amorphous NbAlHfOx (Nb:Al:Hf = 46:41:13) by ML-r2SCAN+rVV10 (remark: a learned potential made the glass) -> density 4.8 g/cm³
amorphous In–Se–S (31 at.% In, 52 at.% Se and 17 at.% S) by ML-r2SCAN+rVV10 (remark: a learned potential made the glass) -> density 5.0 g/cm³
amorphous Si–P (81 at.% Si and 19 at.% P) by ML-r2SCAN meta-GGA (remark: a learned potential made the glass) -> density 3.4 g/cm³
amorphous lanthanum gallium oxide (La₀.₇₅Ga₀.₂₅O₁.₅) by ML-r2SCAN+rVV10 (remark: a learned potential made the glass) -> density 6.0 g/cm³
amorphous Y49Al26Hf25 oxide by ML-r2SCAN+rVV10 (remark: a learned potential made the glass) -> density 5.9 g/cm³
amorphous Bi35Ga27In19As19 oxide by ML-r2SCAN+rVV10 (remark: a learned potential made the glass) -> density 6.6 g/cm³
amorphous Mg–P (15 at.% Mg and 85 at.% P) by ML-r2SCAN meta-GGA (remark: a learned potential made the glass) -> density 2.9 g/cm³
amorphous Ge–Te–Se (21 at.% Ge, 44 at.% Te and 35 at.% Se) by ML-r2SCAN+rVV10 (remark: a learned potential made the glass) -> density 4.9 g/cm³
amorphous Mg-La-P-O-N (cation ratio Mg:La:P = 39:32:29, N/(N+O) = 0.13) by ML-r2SCAN+rVV10 (remark: a learned potential made the glass) -> density 4.4 g/cm³
amorphous W54N33Ti13 by ML-r2SCAN meta-GGA (remark: a learned potential made the glass) -> density 14.1 g/cm³
amorphous gallium tungsten hafnium oxide (W/(Ga+W+Hf) = 0.06, Hf/(Ga+W+Hf) = 0.05) by ML-r2SCAN+rVV10 (remark: a learned potential made the glass) -> density 5.6 g/cm³
amorphous Fe–Cr–Zr–P (64 at.% Fe, 14 at.% Cr, 4 at.% Zr and 18 at.% P) by ML-r2SCAN meta-GGA (remark: a learned potential made the glass) -> density 6.9 g/cm³